Sr$_5$OS$_4$ (space group I4)
functional: ML-r2SCAN+rVV10 and r2SCAN
largest thin-film piezoelectric coefficient e$_{31}$,f: 0.167 C m⁻²

wurtzite-derived WZn$_3$N$_4$
functional: ML-r2SCAN meta-GGA
largest thin-film piezoelectric coefficient e$_{31}$,f: 0.53 C m⁻²

CaSiPPd2 (space group I4122)
functional: ML-r2SCAN meta-GGA
largest thin-film piezoelectric coefficient e$_{31}$,f: 0.38 C m⁻²

Ga$_7$O$_{10}$ (space group R32)
functional: ML-r2SCAN meta-GGA
largest thin-film piezoelectric coefficient e$_{31}$,f: 0.222 C m⁻²

LiTa3H2Pb3O12 (space group Cm)
functional: ML-r2SCAN meta-GGA
largest thin-film piezoelectric coefficient e$_{31}$,f: 1.96 C m⁻²

MnCuBi$_2$O$_6$ (space group C2)
functional: ML-r2SCAN+U and HSE06
largest thin-film piezoelectric coefficient e$_{31}$,f: 2.42 C m⁻²

BiMgSr$_2$N (space group Cmc2$_1$)
functional: ML-r2SCAN+rVV10 and r2SCAN
largest thin-film piezoelectric coefficient e$_{31}$,f: 0.64 C m⁻²

Ti$_4$Ta$_6$Sr$_3$O$_{26}$ (space group P$\bar{6}$2m)
functional: ML-r2SCAN meta-GGA
largest thin-film piezoelectric coefficient e$_{31}$,f: 1.20 C m⁻²

lanthanum metaborate (LaB$_3$O$_6$) (space group Pca2$_1$)
functional: ML-r2SCAN meta-GGA
largest thin-film piezoelectric coefficient e$_{31}$,f: 0.71 C m⁻²

ScGaCO (space group P63mc)
functional: ML-r2SCAN meta-GGA
largest thin-film piezoelectric coefficient e$_{31}$,f: 1.06 C m⁻²

SnZrTiO$_6$ (space group P4$_2$nm)
functional: ML-r2SCAN+U and HSE06
largest thin-film piezoelectric coefficient e$_{31}$,f: 0.48 C m⁻²

Al$_2$LiNiTe$_4$ (space group I$\bar{4}$)
functional: ML-r2SCAN+rVV10 and r2SCAN
largest thin-film piezoelectric coefficient e$_{31}$,f: 0.150 C m⁻²

MnNb$_3$P$_6$O$_{24}$ (space group C222)
functional: ML-r2SCAN+U and HSE06
largest thin-film piezoelectric coefficient e$_{31}$,f: 0.285 C m⁻²

BOH (space group Cmc2$_1$)
functional: ML-r2SCAN meta-GGA
largest thin-film piezoelectric coefficient e$_{31}$,f: 0.255 C m⁻²

LaCs$_3$P$_2$S$_8$ (space group P2$_1$)
functional: ML-r2SCAN+rVV10 and r2SCAN
largest thin-film piezoelectric coefficient e$_{31}$,f: 0.087 C m⁻²

SnCa$_2$OF$_6$ (space group Cc)
functional: ML-r2SCAN meta-GGA
largest thin-film piezoelectric coefficient e$_{31}$,f: 0.37 C m⁻²

Ag6W2O7ClF3 (space group P3m1)
functional: ML-r2SCAN meta-GGA
largest thin-film piezoelectric coefficient e$_{31}$,f: 0.270 C m⁻²

HgSr$_4$S$_5$ (space group R3m)
functional: ML-r2SCAN meta-GGA
largest thin-film piezoelectric coefficient e$_{31}$,f: 0.52 C m⁻²

La4MnTeSe6 (space group P63mc)
functional: ML-r2SCAN and HSE06
largest thin-film piezoelectric coefficient e$_{31}$,f: 0.56 C m⁻²

Pb$_3$ZnBa$_6$S$_{13}$ (space group P2$_1$)
functional: ML-r2SCAN and HSE06
largest thin-film piezoelectric coefficient e$_{31}$,f: 0.262 C m⁻²

WBiBO$_6$ (space group P2$_1$)
functional: ML-r2SCAN meta-GGA
largest thin-film piezoelectric coefficient e$_{31}$,f: 0.99 C m⁻²

Ac2GeTe4 (space group P21)
functional: ML-r2SCAN and HSE06
largest thin-film piezoelectric coefficient e$_{31}$,f: 0.52 C m⁻²

HgAg$_2$SiSe$_3$O (space group Cm)
functional: ML-r2SCAN meta-GGA
largest thin-film piezoelectric coefficient e$_{31}$,f: 0.76 C m⁻²

rubidium tetraperoxotantalate (Rb$_3$Ta(O$_2$)$_4$) (space group I$\bar{4}$2m)
functional: ML-r2SCAN meta-GGA
largest thin-film piezoelectric coefficient e$_{31}$,f: 0.42 C m⁻²